Machine-learning estimates, not calculations

estimated HSE06 run on zincblende InP in F4̄3m, substitutional As impurity at the In site neighboring a substitutional Cd impurity at the In site (AsIn–CdIn) finished: complex binding energy for p-type limit, EF = Ev (> 0 is attractive) = 0.65 eV
ML-predicted HSE06 run on zincblende Si₀.₅Ge₀.₅, substitutional C impurity at the Ge site neighboring a substitutional S impurity at the Si site (CGe–SSi), ordered alloy phase finished: complex binding energy for p-type limit, EF = Ev (> 0 is attractive) = -0.1 eV
ML-estimated HSE06 run on 4H-SiC in P63mc, B on Si's site next to Mg on Si's site finished: complex binding energy for (B_Si–Mg_Si)′ formed from B_Si′ + Mg_Si× (> 0 is attractive) = 0.49 eV
ML-estimated HSE06 run on c-Si, Cl interstitial defect neighboring a Fe interstitial defect (Clᵢ–Feᵢ) finished: complex binding energy for (Clᵢ–Feᵢ)• formed from Clᵢ• + Feᵢ× (> 0 is attractive) = 0.61 eV
estimated HSE06 run on α-quartz SiO₂ in P3₂21, substitutional K impurity at the Si site neighboring a substitutional Nb impurity at the Si site (KSi–NbSi) finished: complex binding energy for (K_Si–Nb_Si)′′ formed from K_Si′′′ + Nb_Si• (> 0 is attractive) = 2.89 eV
ML-HSE06 run on wurtzite AlN, Al vacancy defect neighboring an Al vacancy defect (VAl–VAl) finished: complex binding energy for (Vac_Al–Vac_Al)′′′′′′ formed from Vac_Al′′′ + Vac_Al′′′ (> 0 is attractive) = -2.89 eV
estimated HSE06 run on cuprite Cu₂O, substitutional La impurity at the Cu site neighboring a substitutional Y impurity at the Cu site (LaCu–YCu) finished: complex binding energy for neutral defects (> 0 is attractive) = 0.41 eV
ML-HSE06 run on C in Fd-3m, O on C's site next to interstitial N finished: complex binding energy for n-type limit, EF = Ec (> 0 is attractive) = 2.52 eV